Machine-learning estimates (not first-principles results):

KSrHgBi [F-43m, no. 216], (110) surface plane, from the bulk band edges by ML-HSE06 => electron affinity 2.44 eV
RaBa₃Ti₄O₁₂ [P4/mmm, no. 123] by ML-r2SCANh => mean atomic volume 12.7 Å³/atom